# Properties predicted by machine learning for possibly hypothetical materials

We ran ML-DFT-r2SCAN on a neutral O vacancy in Sc4BeOSe6 [P63mc] (O-rich) and found that its defect formation enthalpy ΔHf is 6.19 eV.

When monoclinic SnIrBr5 [C2/m] is calculated with ML-DFT-r2SCAN, the bulk modulus B is 9.9 GPa.

We ran ML-DFT-r2SCAN on Ta26.3Mg3.9O69.7 glass (remark: a learned potential made the glass) and found that its low-frequency dielectric constant is 18.1.

When La0.5Y0.5InO3/Ba0.5Sr0.5HfO3 on PrScO3(001) is calculated with an ML model of a dielectric-dependent hybrid+SOC (remark: this method failed a lab check), the band offset VBM(La0.5Y0.5InO3) − VBM(Ba0.5Sr0.5HfO3) is 0.65 eV.

When orthorhombic YNi(SO4)(OH)3 [Pnma] is calculated with ML-r2SCAN+U and HSE06, the ε_inf is 2.86.

When an Ag (001)/rock salt-type NaCl (110) stack is calculated with ML-r2SCAN+rVV10 (remark: this method failed a lab check), the ideal work of separation is 0.46 J/m².

When tetragonal Zr2VRu3 [P4/mmm] is calculated with ML-DFT-r2SCAN, the predicted electronic band gap is 0.00 eV.

When tetragonal ZnIrAl [P4/nmm] is calculated with ML-DFT-r2SCAN, the G is 83 GPa.